Rough figures, taken from calculations and perturbed at random

## wurtzite ZnO, nearest-neighbor pair of a V_O vacancy and Cu replacing a Zn atom
approximate HSE06 results
binding energy (positive if they attract) (Fermi level at the valence band's top): 0.57 eV

## C-type Sc2O3, 1NN complex of Mg on the Sc sublattice with Al substituting for Sc
approximate HSE06 results
remark: the host may rearrange around Al_Sc–Mg_Sc(+1)
distance of the +1/0 level below the conduction band: 5.17 eV

## α-quartz SiO2, complex of C on the O site and Hf on the Si site
approximate HSE06 results
remark: C_O–Hf_Si(-1) has rearranged away from the named sites
transition level above valence band (0/-1): 3.6 eV

## 4H-SiC, one O atom in an interstitial position paired with one F atom in place of a host C atom at nearest-neighbour distance
approximate HSE06 results
remark: at or just beyond a band edge in HSE06
ε(0/-1) measured down from the conduction band edge: -0.06 eV

## CdTe (space group F-43m), interstitial chlorine diffusion, zinc-blende, charge -1
approximate HSE06 results
migration enthalpy (in all three dimensions): 0.4 eV

## α-Al2O3, complex of the C_Al substitutional defect and a single Mg atom replacing Al at nearest-neighbour separation
approximate HSE06 results
binding energy (positive if they attract) (C_Al(+1) + Mg_Al(0) → C_Al–Mg_Al(+1)): 0.63 eV

## silicon, substitutional Al on the Si site as a nearest neighbour of Te occupying one Si site
approximate HSE06 results
thermodynamic +1/0 level above the valence band: 0.62 eV

## wurtzite GaN, N monovacancy in the first coordination shell of substitutional P on the N site
approximate HSE06 results
E_B (neutral): 0.66 eV

## monoclinic HfO2, calcium replacing a hafnium atom paired with titanium at a hafnium site
approximate HSE06 results
remark: the host may rearrange around Ca_Hf–Ti_Hf(+1); the host may rearrange around Ca_Hf–Ti_Hf(0)
ε(+1/0) measured down from the conduction band edge: 5.34 eV

## cubic In2O3, substitutional Si on the In sublattice paired with Sn at an In site
approximate HSE06 results
binding energy (positive if they attract) (Si_In(+1) + Sn_In(+1) → Si_In–Sn_In(+2)): -0.38 eV

## monoclinic ZrO2, complex of substitutional La on the Zr sublattice and N on the O site
approximate HSE06 results
remark: the host may rearrange around La_Zr–N_O(+5); La_Zr–N_O(+5) may not be converged
binding energy of the +5 complex: 1.69 eV

## β-Si3N4 (space group P63/m), nearest-neighbour pair of one Ge atom in place of a host Si atom and a single P atom replacing Si
approximate HSE06 results
remark: Ge_Si–P_Si(-3) has rearranged away from the named sites; some electrons of Ge_Si–P_Si(-3) may be the host's own
fixed-charge binding energy for Ge_Si(-2) + P_Si(-1) → Ge_Si–P_Si(-3): -0.26 eV

## diamond, substitutional As on the C sublattice beside an Al atom occupying a C site
approximate HSE06 results
fixed-charge binding energy (q = +2): -0.03 eV

## 2H-AlN, substitutional Si on the Al site and the N_i defect on neighbouring sites
approximate HSE06 results
energy lowering upon pairing, Si_Al(+1) + N_i(0) → Si_Al–N_i(+1): 0.29 eV

## hexagonal La2O3, vacancy on the O sublattice immediately neighbouring a single La vacancy
approximate HSE06 results
remark: v_La–v_O(-5) may not be converged
association energy for v_La(-3) + v_O(-2) → v_La–v_O(-5): -0.19 eV

## cubic BAs, vacancy on the B sublattice directly beside a single Si atom replacing As
approximate HSE06 results
binding energy (positive if they attract) (Si_As(-1) + v_B(0) → Si_As–v_B(-1)): 0.48 eV